Formula; Space group; Case; Theory; Unrelaxed formation energy [eV]
NpIrOS; P2_1/m, No. 11; neutral sulfur-site vacancy (V_S), at the S-rich extreme; ML-r²SCAN; 3.71
Hf3Zn2Si2GeSe8; P1, No. 1; neutral selenium-site vacancy (V_Se), at the Se-rich extreme; ML-r²SCAN; 3.66
ordered ZnTe0.2S0.8; I-4m2, No. 119; neutral sulfur-site vacancy (V_S), at the S-rich extreme; ML-r²SCAN; 4.62
ordered Ga0.75Al0.25Sb; P-43m, No. 215; neutral aluminum-site vacancy (V_Al), at the Al-rich extreme; ML-r2SCAN+rVV10; 3.06
Mg2Ga2O5; Ima2, No. 46; neutral gallium-site vacancy (V_Ga), at the Ga-rich extreme; ML-r²SCAN; 10.2
Y2Cu(SeO4)2(TeO3)2; P-1, No. 2; neutral selenium-site vacancy (V_Se), at the Se-rich extreme; ML-r²SCAN; 9.6
lanthanum digermanide; Cmcm, No. 63; neutral lanthanum-site vacancy (V_La), at the La-rich extreme; ML-r²SCAN; 4.75
ordered Hf0.5Zr1.5C; Amm2, No. 38; neutral zirconium-site vacancy (V_Zr), at the Zr-rich extreme; ML-r²SCAN; 5.2